Rough figures, taken from calculations and perturbed at random.

The approximate HSE06 value of the Ec − ε(0/2-) for the Si(Al)–Zr(Al) complex in α-aluminum oxide (R-3c, No. 167) is 0.61 eV.
The approximate r²SCAN data give the lowest total energy found for defects 3.56 Å apart minus that of the nearest pair in the +2 charge state for the F(O)–P(Si) complex in zircon (ZrSiO4) as about -0.72 eV.
For a complex of a silicon-on-carbon antisite defect and a vanadium substitutional on silicon in 4H-silicon carbide, we find the approximate HSE06 Ec − ε(3+/2+) to be 3.1 eV.
Within approximate r²SCAN+rVV10 with HSE06 band edges, the conduction band lineup (BiI3 measured from PbI2) for the 2D heterostructure BiI3/PbI2 comes to about -0.40 eV.
If you need the valence band lineup (BeSiN2 measured from Ta2O5) for the Pna21 BeSiN2(100)/C2/c Ta2O5(100) heterointerface, approximate r²SCAN+rVV10 with HSE06 band edges gives 1.57 eV.
Modelling vacancy-assisted diffusion of substitutional manganese on niobium sites in niobium (Im-3m, No. 229, bcc) with approximate r²SCAN, one finds that the Ea for diffusion is 3.08 eV.
